# Neural-network predictions for known or invented materials

When Rb4I2O9 (P6_3/mmc) is calculated with ML-r²SCAN, the effective mass of electrons is 0.68 m0.
We ran ML-r2SCAN+rVV10 with HSE06 band edges on Fm-3m SrO(100) on Fm-3m LiI(100) and found that its band offset VBM(SrO) − VBM(LiI) is -0.08 eV.
When the (201) surface of Rb4PuF10 (P4/m) is calculated with ML-r²SCAN, the surface energy σ is 0.22 J/m^2.
We ran ML-r2SCAN+rVV10 on amorphous Sb15Te51S34 (remark: a learned potential made the glass) and found that its mass density is 4.89 g/cm^3.
When Pd on Zn's site in ZnMoTeO6 (P21212) is calculated with ML-DD-RSH-CAM (remark: further charges may be stable), the (+/0) CTL above the VBM is 2.04 eV.
We ran ML-HSE06+SOC on Si0.15625Sn0.84375/Si on Si(110) (remark: this method failed a lab check) and found that its band offset VBM(Si0.15625Sn0.84375) − VBM(Si) is 1.36 eV.
We ran ML-r²SCAN on NiIr2Au (R-3m) and found that its Drude plasma frequency is 6.35 eV.
We ran ML-r2SCAN with HSE06's shift on amorphous Ta34Si27Ti27Zr12 oxide (remark: a learned potential made the glass; this method failed a lab check) and found that its estimated E_Tauc is 4.48 eV.
When RbB3N2H12 (P-1) is calculated with ML-r²SCAN, the effective mass of electrons is 1.28 m0.
When amorphous 59Nb2O5·22Al2O3·19B2O3 is calculated with ML-r²SCAN (remark: a learned potential made the glass), the static dielectric constant is 14.2.
When In0.8125Al0.1875As/GaSb on Al0.1875Ga0.8125Sb(001) is calculated with ML-HSE06+SOC (remark: this method failed a lab check), the band offset CBM(GaSb) − CBM(In0.8125Al0.1875As) is 0.65 eV.
We ran ML-r²SCAN on Np3Se4 (I-43d) and found that its formation energy from the elements is -1.82 eV atom⁻¹.